Estimated by a model fitted to DFT

At the surrogate HSE06 level, Sn replacing a Si atom beside Ag replacing a Si atom in α-quartz SiO2 shows a pair binding energy (Ag_Si(+1) + Sn_Si(0) → Ag_Si–Sn_Si(+1)) of 0.39 eV. At the surrogate HSE06 level, an empty O lattice site immediately neighbouring Ni substituting for Hf in baddeleyite-type HfO2 shows a binding energy associated with Ni_Hf(-1) + v_O(+2) → Ni_Hf–v_O(+1) of 1.44 eV. At the surrogate HSE06 level, the Al_C-Li_i pair in C [Fd-3m] shows an energy lowering upon pairing, Al_C(0) + Li_i(+1) → Al_C–Li_i(+1) of 1.33 eV. According to estimated HSE06, substitutional F on the N site as a nearest neighbour of a single Mg atom replacing Si in sinoite (Si2N2O) has a neutral binding energy of 6.65 eV.